Properties predicted by machine learning for known or invented materials (not calculations)

Within ML-r2SCAN+rVV10, Ti2Se9 (I-4) (remark: without LO-TO splitting) is found to have a highest zone-center phonon frequency of 346 cm⁻¹.
Within an ML model of a learned potential, amorphous gallium-arsenic-sulfur (20 at.% Ga, 34 at.% As and 46 at.% S) is found to have a density of 3.57 g/cm³.
Within ML-HSE06, Bi2BaF12 (#2) is found to have an estimated band gap of 4.84 eV.
Within ML-r2SCAN, the (101) surface of Ca3ZrPd4 (P4/mmm) is found to have a work function of 2.96 eV.
a-Ge16.5Ti11.5Sr7.9O64 was studied in ML-r2SCAN with HSE06's shift (remark: a learned potential made the glass; this method failed a lab check), where its estimated Tauc gap equals 4.53 eV.
Within ML-r2SCAN, a (0 0 1) slab of Nb2TiHfO6N2 (#2) (from the bulk band edges) is found to have an ionization potential of 7.17 eV.
Within ML-r2SCAN with HSE06's shift, a-Lu33.1B12.9O24.3N29.7 (remark: a learned potential made the glass; this method failed a lab check) is found to have an estimated Tauc gap of 3.42 eV.
PtBeBr6 (#1) was studied in ML-r2SCAN, where its shear modulus equals 4.74 GPa.
Within ML-r2SCAN, a Be3Ir gate on a-HfO2, with 7 interfacial O atoms per nm² (remark: a learned potential made the glass; this method failed a lab check) is found to have an effective work function of 3.79 eV.
amorphous Ge11S63Te26 was studied in ML-r2SCAN+rVV10 (remark: a learned potential made the glass), where its formation energy equals 0.00 eV/atom.
the β-Al0.75In0.5Ga0.75O3/β-Al1.25In0.25Ga0.5O3 interface, strained to β-Ga2O3 (010) was studied in an ML model of a dielectric-dependent hybrid + spin-orbit coupling (remark: this method failed a lab check), where its hole barrier from the first layer into the second equals 0.18 eV.
an In(001) contact to ML MoSe2 was studied in ML-r2SCAN+rVV10, where its unrelaxed work of separation equals 0.41 J/m².
Within an ML model of a dielectric-dependent hybrid + spin-orbit coupling, β-Al0.75In0.5Ga0.75O3/β-Al1.25In0.25Ga0.5O3 on β-In0.25Ga1.75O3(001) (remark: this method failed a lab check) is found to have a hole barrier from the first layer into the second of 0.26 eV.
Within ML-r2SCAN, Au4IrGaV6Ac6 (#6) is found to have a plasma frequency of 1.53 eV.
Within ML-r2SCAN+rVV10, Al3Sc(111) bonded to WB(110) (remark: this method failed a lab check) is found to have a work of separation of 3.03 J/m².
Within ML-r2SCAN+rVV10 with HSE06 band edges, Fd-3m C(100) on P4/nmm NdOBr(001) (remark: 4f levels left out) is found to have a valence offset (film less substrate) of 1.00 eV.